Machine-learning estimates for possibly hypothetical materials

Compound	Space group	Theory	Result
AgV4O10	P1	ML-r2SCAN+U	hole DOS effective mass 8 m0
HfNdO	#194	ML-r2SCAN	cohesive energy per atom with spin-orbit coupling (SOC) 6.2 eV atom⁻¹